Surrogate-model predictions

{"compound": "Fm-3m Pd (100)/P63/mmc Ti2GaN (10-10) stack", "method": "surrogate r2SCAN+rVV10", "work of separation W_sep [J m-2]": 3.04}
{"compound": "Im-3m Fe (100)/P21/c NdSe2 (100) stack", "method": "surrogate r2SCAN+rVV10", "remark": "this method failed a lab check: work of separation", "work of separation W_sep [J m-2]": 1.89}
{"compound": "Fm-3m Ag (110)/Pnma ThSe2 (101) stack", "method": "surrogate r2SCAN+rVV10", "remark": "this method failed a lab check: work of separation", "work of separation W_sep [J m-2]": 0.86}
{"compound": "P42/m PdS (001)/P42/mnm TiO2 (100) stack", "method": "surrogate r2SCAN+rVV10", "work of separation W_sep [J m-2]": 0.52}